Surrogate-model predictions

Calculations on the Ru_Ge-H_i complex in germanium with ML-HSE06 (remark: shallow levels aren't counted) yield a depth of the +1/0 level below the CBM of 0.26 eV. With ML-estimated HSE06, we obtain for As on Si's site next to Mg on C's site in 4H-SiC a binding energy of the complex formed via As_Si(+1) + Mg_C(+1) → As_Si–Mg_C(+2) of 0.51 eV. With ML-estimated HSE06, we obtain for the S_O-Na_i complex in α-quartz GeO2 (P3121) a binding energy with the Fermi level at mid-gap of -1.71 eV. Calculations on a sodium atom occupying a zinc site beside substitutional aluminum on the gallium sublattice in InGaZnO4 (P2/m) (an ordered alloy) with surrogate HSE06 (remark: shallow levels aren't counted) yield a ε(0/-1) referenced to the valence band edge of 0.4 eV. With estimated HSE06, we obtain for Fe on W's site next to Te on Se's site in 2H-WSe2 (P63/mmc) (remark: shallow levels aren't counted) a ε(0/-2) referenced to the valence band edge of 1.12 eV. Calculations on Re on interstitial sites carrying total charge +3 in SnO2 (P42/mnm) (rutile) with ML-estimated r2SCAN yield a migration barrier of 1.59 eV. Calculations on a single Mn atom replacing Al directly beside As on the N sublattice in w-AlN with ML-predicted HSE06 (remark: shallow levels aren't counted) yield a position of the +1/0 level above the VBM of 1.65 eV. Calculations on Al on Ca's site next to a vacancy of F in fluorite CaF2 with ML-HSE06 yield a binding energy (positive if they attract) (Al_Ca(+1) + v_F(0) → Al_Ca–v_F(+1)) of 0.47 eV. Calculations on a nearest-neighbor pair of Y substituting for Zr and Na substituting for Zr in monoclinic ZrO2 with ML-HSE06 yield a binding energy (attraction positive) for Na_Zr(-1) + Y_Zr(-1) → Na_Zr–Y_Zr(-2) of 0.18 eV. With ML-predicted HSE06, we obtain for the nearest-neighbour pair of one Mg atom in place of a host C atom and an interstitial Li atom in diamond (C) a reaction energy gain for Mg_C(0) + Li_i(+1) → Mg_C–Li_i(+1) of 2.72 eV. Calculations on Se on O's site next to interstitial Hf in monoclinic HfO2 with ML-estimated HSE06 (remark: shallow levels aren't counted) yield an energy of the +4/+3 transition above the valence band top of 3.46 eV. Calculations on Si on O's site next to interstitial N in HfZrO4 (Pc) (an ordered alloy) with ML-estimated HSE06 (remark: shallow levels aren't counted) yield a 0/-1 level relative to the VBM of 3.46 eV. Calculations on vacancy-assisted Hf on B sites (with V_B), q = -2 in BAs (zinc-blende) with estimated HSE06 yield an energy barrier for diffusion (excluding formation) of 3.86 eV. With estimated HSE06, we obtain for substitutional Na on the Ga site with one Mn atom in place of a host Ga atom as its nearest neighbour in monoclinic Ga2O3 a fixed-charge binding energy (q = +1) of 0.82 eV. Calculations on a single Ni interstitial in the first coordination shell of C at a site normally held by O in C-type Sc2O3 with surrogate HSE06 yield a charge-conserving binding energy for C_O(-2) + Ni_i(+1) → C_O–Ni_i(-1) of 1.86 eV. With estimated r2SCAN, we obtain for the 0 state of the Co interstitial in GaAs (zinc-blende) a migration energy of 0.27 eV.